Surrogate-model predictions

monoclinic HfO2, nearest-neighbor pair of substitutional Sr on the Hf sublattice and Ba on the Hf site by estimated HSE06 (remark: shallow levels aren't counted) -> ε(-2/-4) referenced to the valence band edge 2.27 eV